# Neural-network predictions for materials that may not exist

With ML-PBE0, we obtain for CaAlNbO5 (Cc, No. 9) an E_form of -3.06 eV atom⁻¹.
With ML-r2SCAN+rVV10, we obtain for ZnCdTeSe (Cc) an E_form of -0.63 eV atom⁻¹.
Calculations on Cu6Ti5Ge (P2/m, No. 10) with ML-r2SCAN+rVV10 yield an E_form of -0.17 eV atom⁻¹.
Calculations on Sn7Zn2 (I4/mmm, No. 139) with ML-DFT (LDA) yield an E_form of 0.08 eV atom⁻¹.
With ML-DFT (r2SCAN), we obtain for K2ThTeO6 (Fm-3m) an E_form of -2.36 eV atom⁻¹.
Calculations on HfTi2S3 (P-62m, No. 189) with ML-DFT-PBEsol yield an E_form of -1.60 eV atom⁻¹.
With ML-r2SCAN+U, we obtain for SrAl2Fe3Bi4O15 (C2/c) an E_form of -2.00 eV atom⁻¹.
Calculations on AgInSbS4 (Imma) with ML-DFT (r2SCAN) yield an E_form of -0.41 eV atom⁻¹.